Estimates for ideal, clean interfaces

Calculations on TiRu(100) [Pm-3m]/ThRh3(111) [Pm-3m] with surrogate r2SCAN+rVV10 yield a work of separation of 4.29 J/m2.

With surrogate r2SCAN+rVV10, we obtain for Cu(100) [Fm-3m]/ThS2(001) [Pnma] (remark: this method failed a lab check: work of separation) a work of separation of 1.53 J/m2.

With surrogate r2SCAN+rVV10, we obtain for Rh(100) [Fm-3m]/Ag3Sn(001) [Pmmn] a work of separation of 3.23 J/m2.

Calculations on ScPd3(110) [Pm-3m]/BiInO3(100) [Pna2_1] with surrogate r2SCAN+rVV10 (remark: this method failed a lab check: work of separation) yield a work of separation of 2.28 J/m2.

With surrogate r2SCAN+rVV10, we obtain for W5Si3(110) [I4/mcm]/ThRh3(110) [Pm-3m] a work of separation of 4.98 J/m2.

Calculations on Co(10-10) [P6_3/mmc]/SrNbO3(010) [Pnma] with surrogate r2SCAN+rVV10 yield a work of separation of 3.01 J/m2.

With surrogate r2SCAN+rVV10, we obtain for Co(110) [Fm-3m]/Bi2MgO6(101) [P4_2/mnm] (remark: this method failed a lab check: work of separation) a work of separation of 3.99 J/m2.

Calculations on I4/mmm Mn2Au(103) on Im-3m W(100) with surrogate r2SCAN+rVV10 yield a work of separation of 3.97 J/m2.

Calculations on Al(001) on a TiSi2(010) (C49 type) substrate with surrogate r2SCAN+rVV10 (remark: this method has passed no lab check, and failed one on pairs that react) yield a work of separation of 2.66 J/m2.

Calculations on TbHg(100) [Pm-3m]/NbN(10-11) [P-6m2] with surrogate r2SCAN+rVV10 yield a work of separation of 3.39 J/m2.

With surrogate r2SCAN+rVV10, we obtain for Pnma Ru2Si(010) on Fd-3m LiGa(110) a work of separation of 3.04 J/m2.

Calculations on Ag(110) [Fm-3m]/SnTe(111) [Fm-3m] with surrogate r2SCAN+rVV10 (remark: this method failed a lab check: work of separation) yield a work of separation of 0.99 J/m2.

With surrogate r2SCAN+rVV10, we obtain for Sc2C(0001) [P-3m1]/Hf(0001) [P6_3/mmc] a work of separation of 3.39 J/m2.

With surrogate r2SCAN+rVV10, we obtain for Ni3Se2(01-12) [R32]/Lu(0001) [P6_3/mmc] a work of separation of 2.89 J/m2.

Calculations on Pd(110) [Fm-3m]/Pd3Sn(100) [Pm-3m] with surrogate r2SCAN+rVV10 yield a work of separation of 3.16 J/m2.

With surrogate r2SCAN+rVV10, we obtain for Gd2BiO2(001) [I4/mmm]/MoSi2(110) [I4/mmm] a work of separation of 2.7 J/m2.